Estimated by a model fitted to DFT

| formula | theory | remark | separation work [J/m2] |
|---|---|---|---|
| R32 Ni3Se2(10-11) on P4/nmm LaOBr(001) | ML-estimated r2SCAN+rVV10 | this method failed a lab check: work of separation | 0.61 |
| SrMg(110) on a CrB4(100) substrate | ML-estimated r2SCAN+rVV10 | - | 2.73 |